# Learned estimates of DFT results for real and hypothetical materials (not simulated directly)

Formula; Symmetry; System; Theory; Remark; Result
BaV12Tc10Sn2; P4/mmm; -; ML-r²SCAN; -; bulk modulus 146 GPa
Y4CuSe3; Cmmm; -; ML-r²SCAN+rVV10; -; bulk modulus 76 GPa
NbAgZn6; P4/mmm; -; ML-r²SCAN; -; predicted band gap 0.00 eV
KSrCaYSe4; P2/m; neutral Se vacancy, Se-rich; ML-r²SCAN+rVV10; -; defect formation energy 5.09 eV
Tc2Te3S; P-1; (001) surface; ML-r²SCAN+rVV10; -; ionization energy 4.95 eV
Y2AlSiO5N; C2; -; ML-r²SCAN; -; energy of formation -3.21 eV/atom
BaCd2ZnO4; Cmcm; (001)-oriented surface, from the bulk band edges; ML-r²SCAN; -; ionization energy 4.69 eV
Cs2Ra2SrO4; P3m1; -; ML-HSE06; -; predicted band gap 2.34 eV
Na2Mg2Nb2Ge2O11; P21/c; (12-1) surface; ML-r²SCAN; -; ionization energy 4.86 eV
Sr4In6O12Se; I-43m; -; ML-GW (G0W0@r²SCAN); -; predicted band gap 3.28 eV
KBiSe2; R-3m; at T = 300 K; ML-r²SCAN+rVV10; -; isotopically pure lattice thermal conductivity 1.72 W/(m K)
a-Ge10Se90; -; -; an ML model of a learned potential; -; density 4.02 g/cm³
Al3Ga3Cu2AgPt3; Fm-3m; -; ML-r²SCAN; -; plasma frequency 6.58 eV
NaCr2TiSe6; P-3m1; Cr and Ti on each other's sites, charge: 0; ML-r²SCAN+rVV10; -; energy to exchange two nearby atoms -0.02 eV
amorphous 57SiO2-43TiO2 (mol%); -; -; ML-r²SCAN; a learned potential made the glass; formation energy -2.94 eV/atom
Pm-3n Nb3Au(111) on R-3m GaGeTe(0001); -; -; ML-r²SCAN+rVV10 with HSE06 band edges; this method failed a lab check; electron barrier 0.73 eV
Cs2AgCl5; I4mm; (110)-oriented surface, from the bulk band edges; ML-r²SCAN+rVV10; -; ionization energy 6.02 eV
LaTaO4(001) on top of AlGaN2(010) [wurtzite (10-10)], lattice match 2; -; -; ML-r²SCAN+rVV10; this method failed a lab check; work of separation 1.53 J/m²
Sr2TeSe5; Cmm2; -; ML-HSEsol; -; static permittivity 20.2
Fe73B13Ta14 metallic glass; -; -; ML-r²SCAN; "a learned potential made the glass; the modulus is about 15% above a fully relaxed glass's"; Young's modulus 161 GPa
Zn0.5625Cd0.4375Se/Al0.4375Ga0.5625As on GaAs(001); -; -; ML-HSE06 + SOC; this method failed a lab check; hole barrier from the first layer into the second -0.57 eV
interface between crystalline Ta3YN4 and SiO2; -; -; ML-r²SCAN; a learned potential made the glass; unrelaxed work of separation 1.11 J/m²
monolayer BiOCl contacted by Ti3C2Cl2; -; -; ML-r²SCAN+rVV10; -; unrelaxed work of separation 0.21 J/m²
WMoOsC; Cmc2_1; (011)-oriented surface; ML-r²SCAN; -; surface energy 3.04 J/m2